{"compound": "interface of KNbO3 with YInO3 on PbTiO3(001)", "method": "an ML model of a dielectric-dependent hybrid+SOC", "remark": "this method failed a lab check", "valence band offset (KNbO3 relative to YInO3) [eV]": -0.1}
{"compound": "Bi3Sb4SeO6F7", "space_group": "C2", "method": "ML-r²SCAN+rVV10", "predicted bandgap [eV]": 2.5}
{"compound": "ytterbium chromite orthochromite", "method": "ML-r2SCAN meta-GGA", "ion-clamped dielectric constant": 5.9}
{"compound": "glassy Al0.33Y0.3La0.25Hf0.12O1.135N0.284", "method": "ML-r²SCAN+rVV10", "remark": "a learned potential made the glass", "ρ [g/cm^3]": 5.5}
{"compound": "K2BiPaS6", "space_group": "Fm-3m", "method": "ML-DFT (PBEsol)", "predicted bandgap [eV]": 0.2}
{"compound": "glassy In0.56B0.24Ca0.2O0.56N0.56", "method": "ML-r2SCAN meta-GGA", "remark": "a learned potential made the glass", "total dielectric constant (electronic + ionic)": 16}
{"compound": "AlZnMgLiS4", "space_group": "Pc, #7", "method": "ML-r2SCAN meta-GGA", "bulk modulus [GPa]": 59}
{"compound": "film of Ba3Zr on a-HfO2", "method": "ML-r2SCAN meta-GGA", "remark": "a learned potential made the glass", "work per unit area to separate the interface without relaxation [J m-2]": 2.6}
{"compound": "interface of BaHf0.75Ti0.25O3 with KTa0.5Nb0.5O3 on PbZr0.75Ti0.25O3(001)", "method": "an ML model of a dielectric-dependent hybrid+SOC", "remark": "this method failed a lab check", "conduction band offset (KTa0.5Nb0.5O3 relative to BaHf0.75Ti0.25O3) [eV]": -1.0}
{"compound": "W2ThSiC", "space_group": "Cmcm, #63", "method": "ML-DFT (PBEsol)", "shear modulus G [GPa]": 95}
{"compound": "a-SiO2/a-HfO2 interface with Ba–Sm oxide interlayer (cation ratio 75:25)", "method": "ML-r2SCAN meta-GGA", "remark": "a learned potential made the glass; this method failed a lab check; the HfO2 is largely crystalline", "ΔV_th [V]": -1.19}
{"compound": "hexagonal Tc(10-11) on an orthorhombic ZnSb(100) substrate", "method": "ML-r²SCAN+rVV10 with HSE06 band edges", "remark": "this method failed a lab check", "Schottky barrier to the conduction band [eV]": 0.5}
{"compound": "HgAg3Pd4", "space_group": "P4/mmm, #123", "method": "ML-r2SCAN meta-GGA", "predicted bandgap [eV]": 0.0}
{"compound": "Ge2SiP3", "space_group": "C2/m, #12", "system": "v(P) defect", "method": "ML-HSE06 hybrid DFT", "remark": "further charges may be stable", "E(1+/0) - E_VBM [eV]": 0.2}
{"compound": "amorphous Ge27Se41Te32", "method": "ML-r²SCAN+rVV10", "remark": "a learned potential made the glass", "ρ [g/cm^3]": 4.7}
{"compound": "GaY5S9", "space_group": "P-1, #2", "system": "Cd(Ga) defect", "method": "ML-HSE06 hybrid DFT", "remark": "further charges may be stable", "E(1+/0) - E_VBM [eV]": 0.4}
{"compound": "IrHoP", "space_group": "Pnma, #62", "system": "(101) surface plane", "method": "ML-RPBE", "adsorption energy of atomic sulfur at the GGA-RPBE level [eV]": -2.0}
{"compound": "glassy Ga48Ge28As14S10", "method": "ML-r²SCAN+rVV10", "remark": "a learned potential made the glass", "formation energy E_f [eV atom⁻¹]": -0.1}
{"compound": "AcPuN2Cl", "space_group": "Cc", "method": "ML-HSE06 hybrid DFT", "predicted bandgap [eV]": 1.8}
{"compound": "SrMn2Al9", "space_group": "P6/mmm", "method": "ML-r2SCAN meta-GGA", "resistivity ρ at 300 K [μΩ cm]": 40}
{"compound": "F-43m GaSb(110) on Pm-3m KHgF3(110)", "method": "ML-r²SCAN+rVV10 with HSE06 band edges", "valence band offset (GaSb relative to KHgF3) [eV]": 2.0}
{"compound": "InLiF4", "space_group": "I41/a, #88", "method": "ML-r2SCAN meta-GGA", "remark": "without LO-TO splitting", "highest-frequency Γ mode without LO–TO splitting [1/cm]": 534}
{"compound": "CdSiMoO6", "space_group": "P312", "method": "ML-r²SCAN+rVV10", "shear modulus G [GPa]": 60}
{"compound": "Sc4RuTe", "space_group": "P21/m", "method": "ML-r2SCAN meta-GGA", "intraband plasma frequency [eV]": 1.7}